Machine-learning estimates, not calculations

Q: What does ML-predicted r2SCAN+rVV10 give for Pm-3n Mo3Si(100) on P6/mmm YSi2(11-20)?
A: The W_sep is 3.38 J m-2.

Q: What does ML-predicted r2SCAN+rVV10 give for Pm-3m LiTl(110) on Pm-3n W(110)?
A: The W_sep is 2.59 J m-2.

Q: What does ML-predicted r2SCAN+rVV10 give for cubic Mg₂Ge(110) deposited on antiperovskite Na₃OCl(110)?
A: The W_sep is 0.96 J m-2.

Task: estimate the ML-predicted r2SCAN+rVV10 result for P2/c MgWO4(010) on I-42d CuGaSe2(101).
Answer: W_sep 0.39 J m-2